We used a machine-learned model to estimate what the named method would give for every value below; these are not calculations or measurements. Some random noise has been added.

The entry for In(101) bonded to Sr-ended SrMoO3(001) (cubic perovskite structure) with 3.8 N atoms per square nanometre in between (remark: not checked against measurements) records the ML-predicted r2SCAN interfacial work of separation as 0.9 J/m².
Turning to TiN(001) on TaN-ended ε-Fe2N-type Ta2N(11-21) with 1.4e15 H atoms per square centimetre trapped beneath the film (remark: not checked against measurements), the ML-predicted r2SCAN relaxed work of separation (impurity left on the energetically preferred surface) amounts to 0.8 J/m2.
For β-YF3-type YF3(010) coated with Pt(111), with H at a dose of 2.7e14 cm^-2 at the boundary (remark: not checked against measurements), ML-predicted r2SCAN gives the work of separation as about 0.2 J/m².
The ML-predicted r2SCAN number for the relaxed work of separation (impurity left on the energetically preferred surface) of a layer of Cu(001) on a substrate of ζ-Fe2N-type V2C(111) with 0.29 ML of S sandwiched between them (remark: not checked against measurements) is 1.2 J/m².
For CuAu(101) deposited over Mn at a dose of 1.2e15 cm^-2 on B-ended NbB2(0001) (aluminium diboride structure) (remark: not checked against measurements), we find the ML-predicted r2SCAN relaxed separation energy per unit area to be 2.65 J/m².
The impurity-modified work of separation obtained with ML-predicted r2SCAN+rVV10 for an overlayer of TiAl(101) on anti-CdI2-type Ta2C(01-12) with 5.3 atoms of F per square nanometre at the buried interface (remark: this method has passed no lab check, and failed one on pairs that react) is about 1.8 J/m2.
With exchange and correlation described by ML-predicted r2SCAN, the relaxed work of separation (cost per unit area of detaching the film, with the impurity on the more favourable face) for Bi(0001) on ruthenium diboride-type RuB2(110) with a sheet density of 9.9e14 Cr atoms per cm² where the two meet (remark: not checked against measurements) is about 1.9 J/m2.
With exchange and correlation described by ML-predicted r2SCAN, the relaxed separation work for Pt(111)/Al2SiO5(001) (andalusite structure) with N at a coverage of 1/4 ML between film and substrate (remark: not checked against measurements) is 0.5 J/m2.
With ML-predicted r2SCAN, the work of adhesion (energy per area to part the interface into relaxed surfaces, leaving the impurity where the energy is lower) for the In(101)/VC(110) (rock salt structure) interface with N at a coverage of 1.25 ML (remark: not checked against measurements) is 0.98 J/m2.
When Ta(110) on rock salt-type ZrN(001) with O at 13.4 atoms per nm² where the two meet (remark: not checked against measurements) is treated with ML-predicted r2SCAN, the relaxed adhesion energy (work per area to split the interface, minimized over which surface keeps the impurity) is about 1.82 J/m².
We report the ML-predicted r2SCAN separation energy per unit area (after relaxation, impurity kept on the side that minimizes the energy) for the interface between Ni(001) and SiC(110) (zinc blende structure) containing 0.56 ML of N (remark: not checked against measurements) as 2.2 J/m2.
The interfacial work of separation obtained with ML-predicted r2SCAN+rVV10 for Pd(111) deposited over B impurities at 1.0e15 cm⁻² on Ta2O5(100) (B-type pentoxide structure) (remark: this method failed a lab check: a work of adhesion's change between two substrates) is 0.98 J/m².
Estimated film-substrate work of separation (including relaxation, with the impurity remaining on the surface where it is more stable) for an overlayer of Be(0001) on MoB2(10-14) (rhombohedral MoB2 structure) with an amount of Cl equivalent to 1/2 ML at the buried interface (remark: not checked against measurements) (ML-predicted r2SCAN): 0.70 J/m².
Our ML-predicted r2SCAN estimate of the interfacial work of separation (both surfaces relaxed, impurity retained by the one that binds it more strongly) for CuZn(110) bonded to CoSi2(111) (fluorite structure) with 5.1e14 Cl atoms per square centimetre in between (remark: not checked against measurements) is about 0.42 J/m².
ML-predicted r2SCAN+rVV10 relaxed adhesion energy (work per area to split the interface, minimized over which surface keeps the impurity) for the Au(111)/TiN(110) (rock salt structure) interface after the addition of O impurities at 7.3e14 cm⁻² (remark: this method has passed no lab check, and failed one on pairs that react): 0.4 J/m².
We consider the Ni(001)/rutile-type TiO2(110) junction incorporating 0.38 ML of N (remark: this method failed a lab check: a work of adhesion's change between two substrates), for which the ML-predicted r2SCAN+rVV10 work of adhesion (energy per area to part the interface into relaxed surfaces, leaving the impurity where the energy is lower) is 0.40 J/m².
